Ag2SrSiSe4 (Ama2, No. 40), V_Sr, optimal growth conditions for forming the defect / ML-r2SCAN with HSE06 band edges (remark: further charges may be stable) / midgap formation energy: -0.49 eV
Nb3Sn (100) on Ba2ZrO4 (001) / ML-r2SCAN+rVV10 with HSE06 band edges (remark: this method failed a lab check) / Schottky barrier height for electrons: 0.54 eV
Ga2CuTeAsSe (I-4m2) / ML-r2SCAN (remark: without LO-TO splitting) / highest optical phonon frequency at Γ: 250 cm^-1
β-AlGaO3/β-Ga2O3 heterojunction, coherently strained to (001)-oriented β-Al0.75In0.25GaO3 / an ML model of a dielectric-dependent hybrid+SOC (remark: this method failed a lab check) / conduction-band offset (second layer minus the first layer): -0.91 eV
Pt5HfP (P4/mmm, No. 123), neutral V_Hf, under hafnium-rich conditions / ML-r2SCAN / E_form: 3.90 eV
amorphous B39In41N20 at 2.459 g/cm³ / ML-r2SCAN+rVV10 (remark: a learned potential made the glass) / ΔE_form: -0.16 eV/atom
SnIn2Ru3Zr3 (P-62m, No. 189) / ML-HSE06 / predicted band gap: 0.00 eV
Mo3Si on top of O-terminated diamond (001) / ML-r2SCAN / interfacial energy γ: -1.48 J m⁻²
CrTl2F5 (Pnma, No. 62), (001)-oriented surface, from the bulk band edges / ML-r2SCAN+U / ionization potential (IP): 5.65 eV
CaSnO3/YScO3 heterojunction, coherently strained to (001)-oriented InGaO3 / an ML model of a dielectric-dependent hybrid+SOC (remark: this method failed a lab check) / valence-band offset (first layer minus the second layer): -0.85 eV
crystalline TaVMo2–a-ZrO2 interface / ML-r2SCAN (remark: a learned potential made the glass) / work of separation W_sep without relaxation: 3.22 J m⁻²
IrSn2 on top of InGaP2 (001) / ML-r2SCAN with HSE06 band edges (remark: this method failed a lab check) / Schottky barrier height for electrons: 0.96 eV